Surrogate-model predictions

crystal, method, remark, work of separation [J m-2]
TiO2(101) (I41/amd) on a CsBr(110) (Pm-3m) substrate, ML-predicted r2SCAN+rVV10, -, 0.35
P63/mmc MoSe2(0001) on Pnma CaZrO3(010), ML-predicted r2SCAN+rVV10, -, 0.53
Ti5Si3(10-11) (P63/mcm) on a KAuO2(011) (Pmmm) substrate, ML-predicted r2SCAN+rVV10, this method failed a lab check: work of separation, 4.84
Zr9S2(001) (I41/amd) on a W5Si3(100) (I4/mcm) substrate, ML-predicted r2SCAN+rVV10, -, 4.18